Output of a DFT surrogate for known or invented materials:

According to ML-r2SCAN+rVV10 with HSE06 band edges, HfO$_{2}$($\bar{1}$11) (baddeleyite type) with a Cd(0001) overlayer has an electron injection barrier of 1.50 eV.

At the ML-r2SCAN+rVV10 level, Cs$_{2}$PO$_{5}$ in P$\bar{1}$ shows an incompressibility of 23.4 GPa.

At the ML-r²SCAN level, B solute in Al at 400 K shows a grain boundary segregation free energy of -0.88 eV.

At the ML-r2SCAN+rVV10 level, C$_{8}$H$_{20}$Cu$_{3}$N$_{2}$O$_{14}$P$_{4}$ in P$\bar{1}$ shows an incompressibility of 32.3 GPa.

According to ML-r2SCAN+rVV10, amorphous Ge16P6Se78 (remark: a learned potential made the glass) has a modulus of elasticity in tension of 13.1 GPa.

At the ML-r2SCAN on a learned potential's paths level, Bi migration by the vacancy mechanism in BiCu2SbS4 in Pm (charge: 2, path: the easiest) shows a migration barrier of 1.16 eV.

According to ML-r2SCAN+rVV10, Pb(001) on In2O3(110) (bixbyite structure) (remark: this method failed a lab check) has a reversible work per unit area to separate the interface into two free surfaces of 0.94 J/m^2.

According to ML-r2SCAN+rVV10, a two-layer VC$_{4}$O$_{4}$F(I$_{2}$O)$_{2}$ slab (remark: this method failed a lab check) has an energy per unit area required to separate the layers of 0.206 J/m^2.

At the ML-r²SCAN level, Ba$_{3}$SrBiO$_{6}$ in P1 (evaluated at temperature T = 300 K) shows a k$_{L}$ (no isotope scattering) of 1.32 W/(m·K).

At the ML-HSE level, the (01$\bar{1}$3) facet of AlSiAsS in P3m1 (from the bulk band edges) shows an ionisation energy of 5.59 eV.

At the ML-PBEsol + spin-orbit coupling level, YbMg in P4/mmm shows an electrical resistivity at 300 K of 13.2 μΩ cm.

According to ML-r2SCAN+rVV10, amorphous 88.3SiO2-11.7La2O3 (mol%) (remark: a learned potential made the glass) has a density of 3.23 g/cm³.

According to ML-r2SCAN+rVV10, Ba$_{3}$Ca$_{9}$Zr$_{2}$O$_{16}$ in I4/mmm (remark: without LO-TO splitting) has a highest optical phonon frequency at Γ of 662 cm^-1.

According to ML-HSE, Ni$_{8}$RuS$_{8}$ in Fm$\bar{3}$m has a predicted energy gap of 0.00 eV.

According to ML-HSE06 + spin-orbit coupling, the In$_{0.4375}$Al$_{0.0625}$Ga$_{0.5}$As–Zn$_{0.4375}$Cd$_{0.5625}$S$_{0.6875}$Te$_{0.3125}$ heterointerface on a (001) In$_{0.5}$Ga$_{0.5}$As substrate (remark: this method failed a lab check) has a valence band discontinuity ΔE$_{v}$ (positive if higher in In$_{0.4375}$Al$_{0.0625}$Ga$_{0.5}$As) of 0.50 eV.

According to ML-HSE, Na$_{5}$(CN$_{2}$)$_{3}$ in Im$\bar{3}$m has a predicted energy gap of 0.00 eV.

According to ML-r²SCAN, Tl3Co on amorphous Al2O3 (remark: a learned potential made the glass) has a work of separation W$_{sep}$ without relaxation of 0.31 J/m^2.

According to ML-HSE06 + spin-orbit coupling, the Al$_{0.6875}$Ga$_{0.3125}$P–Al$_{0.25}$Ga$_{0.75}$As$_{0.8125}$P$_{0.1875}$ heterointerface on a (001) GaAs substrate (remark: this method failed a lab check) has a valence band discontinuity ΔE$_{v}$ (positive if higher in Al$_{0.6875}$Ga$_{0.3125}$P) of -0.51 eV.

At the ML-r2SCAN+rVV10 level, the (120) facet of KTl$_{2}$NbO$_{4}$ in Pmn2$_{1}$ shows a specific surface energy of 0.32 J/m^2.

At the ML-r2SCAN+U level, Zn$_{10}$OF$_{19}$ in P1 shows an E$_{f}$ of -2.52 eV atom⁻¹.

According to ML-RPBE, the (011) facet of Cu$_{2}$CTe$_{3}$ in P1 has a RPBE ΔE$_{ads}$(*H) of 0.23 eV.

According to ML-r2SCAN+rVV10 with HSE06 band edges, the $\mathrm{V_{N}}$ defect in C$_{20}$H$_{30}$N$_{8}$O$_{8}$ in P$\bar{1}$ (remark: further charges may be stable) has an E(+1/0) - E$_{VBM}$ of 0.97 eV.

According to ML-r2SCAN+D3, a-Ga$_{0.25}$Sb$_{0.08}$Te$_{0.48}$S$_{0.19}$ (remark: a learned potential made the glass) has an energy of formation of -0.26 eV atom⁻¹.

At the ML-RPBE level, the (131) facet of TlMnHfS$_{3}$ in Cmcm shows a specific surface energy of 0.24 J/m^2.

At the ML-HSE level, C on N's site in Li8N2Se in I41md (remark: further charges may be stable) shows an E(0/-1) - E$_{VBM}$ of 2.03 eV.

At the ML-r²SCAN level, Hf6Sc2Mn6InGe in P4/mmm shows an electrical resistivity at 300 K of 70 μΩ cm.

At the ML-r²SCAN level, MgCuAl4 in Cmcm shows a plasma frequency of 6.00 eV.

At the ML-HSE level, Sc on La's site in La2ScAlS6 in P21/c (remark: further charges may be stable) shows an E(+1/0) - E$_{VBM}$ of 0.05 eV.

At the ML-r²SCAN level, Zr$_{2}$LiRh$_{5}$ in Pbam shows an E$_{f}$ of -0.71 eV atom⁻¹.

According to ML-r2SCAN+U, Zn2MnO2(BO3) in Pbam has a hole effective mass of 2.89 m_e.

At the ML-r2SCAN+rVV10 level, monolayer ZrS$_{2}$ in contact with In(001) shows an ideal work of separation (unrelaxed) of 0.53 J/m^2.

At the ML-HSE06 + spin-orbit coupling level, the Hg$_{0.5}$Cd$_{0.5}$Se–Zn$_{0.125}$Cd$_{0.5625}$Mg$_{0.3125}$Se heterointerface on a (001) Al$_{0.875}$Ga$_{0.125}$Sb substrate (remark: this method failed a lab check) shows a conduction band discontinuity ΔE$_{c}$ (positive if higher in Zn$_{0.125}$Cd$_{0.5625}$Mg$_{0.3125}$Se) of 1.01 eV.